Cu₂MgGeSe₂S₂ (space group Fmm2) was studied in ML-r²SCAN, where its electronic permittivity equals 8.2.

Within ML-HSE06, LiAl₂Ag₇P₆Se₁₆ (space group Cmcm) is found to have an electronic permittivity of 6.87.